Rough figures, taken from calculations and perturbed at random

{"compound": "sinoite (Si2N2O)", "system": "B on Si's site next to a vacancy of O", "method": "approximate HSE06", "transition level below conduction band (0/-1) [eV]": 2.97}
{"compound": "cubic Sc2O3", "space_group": "Ia-3", "system": "Si on Sc's site next to a vacancy of Sc", "method": "approximate HSE06", "remark": "the host may rearrange around Si_Sc–v_Sc(+3); the host may rearrange around Si_Sc–v_Sc(+2)", "CBM-referenced depth of ε(+3/+2) [eV]": 5.01}